Estimates for ideal, clean interfaces

Crystal; Method; Remark; Work of separation [J/m²]
Pnma FeB(210) on I4/mmm ZrAl3(001); ML-r2SCAN+rVV10; -; 3.44
F-43m ScPdSb(100) on Fd-3m Ge(100); ML-r2SCAN+rVV10; -; 1.6
Cmcm VB (111) on Pnma HfSi (210); ML-r2SCAN+rVV10; -; 3.53
R-3m CuAlO2 (01-12) on P4/nmm ThOS (001); ML-r2SCAN+rVV10; -; 0.52
R3m InSe (0001) on P4_2/mmc PtS (101); ML-r2SCAN+rVV10; -; 0.26
P6/mmm SrPd5(0001) on Fm-3m Cu(100); ML-r2SCAN+rVV10; -; 3.63
Fd-3m ScNi2 (111) on Pm-3m LiTl (100); ML-r2SCAN+rVV10; -; 2.16
P6/mmm CoSn (0001) on Fm-3m Co2MnAl (111); ML-r2SCAN+rVV10; -; 4.36
Fm-3m Ag (111) on C2/c NdB3O6 (10-1); ML-r2SCAN+rVV10; this method failed a lab check: work of separation; 0.54
Pm-3m CoGa (110) on Fm-3m Al (100); ML-r2SCAN+rVV10; -; 2.87
I4_1/amd WB (001) on P4/mmm CuAu (001); ML-r2SCAN+rVV10; -; 3.95
Al3Sc (111) bonded to N-terminated Ta2N (0001); ML-r2SCAN+rVV10; this method has passed no lab check, and failed one on pairs that react; 3.08
Pm-3m ScF3(110) on P63mc PbI2(0001) [4H polytype]; ML-r2SCAN+rVV10; -; 0.18
Fm-3m Th(100) on P-31m Ta2N(11-2-1); ML-r2SCAN+rVV10; -; 2.97
Pm-3m VIr3 (110) on Fm-3m Ag (100); ML-r2SCAN+rVV10; -; 3.18
I4/mcm Hf2Si (101) on I4/mmm VNi3 (101); ML-r2SCAN+rVV10; -; 4.86
Pmmn Ag3Sn(100) on Fm-3m LaH2(110); ML-r2SCAN+rVV10; -; 1.37
Pm-3m ZrRh3(100) on P-3m1 CaCd2Sb2(0001); ML-r2SCAN+rVV10; this method failed a lab check: work of separation; 2.67
W (110) bonded to Sr-terminated SrHfO3 (101); ML-r2SCAN+rVV10; this method failed a lab check: a work of adhesion's change between two substrates; 1.18
P2_13 RhSi (111) on F-43m ZnS (111)A; ML-r2SCAN+rVV10; this method failed a lab check: work of separation; 1.72
Ti (0001) bonded to Al-terminated V2AlC (0001); ML-r2SCAN+rVV10; this method has passed no lab check, and failed one on pairs that react; 4.18
Fd-3m NdPt2 (110) on Fm-3m TaN (100); ML-r2SCAN+rVV10; -; 2.38
Pm-3m VTc (100) on I4/mmm WSi2 (001); ML-r2SCAN+rVV10; -; 5.05
Pm-3m Fe4N (100) on Im-3m Nb (110); ML-r2SCAN+rVV10; -; 4.65